Estimated by a model fitted to DFT

* ZnO (P63mc), C_O with a neighbouring V_O carrying total charge +2, wurtzite: surrogate r2SCAN migration barrier 1.62 eV
* diamond cubic Si (Fd-3m), interstitial C next to interstitial Si: ML-estimated HSE06 equilibrium binding energy at the conduction band's bottom 3.09 eV